* Li3La4Mg2Ag7 [No. 38]: ML-DFT-r2SCAN G 15.8 GPa
* Ca3GeAs [Pm-3m]: ML-r²SCAN+rVV10 G 22.9 GPa
* Fe4Co8Ni3Pt [No. 148]: ML-DFT-r2SCAN G 90 GPa
* Sm4Mn15Ga4Bi15 [No. 139]: ML-DFT-r2SCAN G 26.3 GPa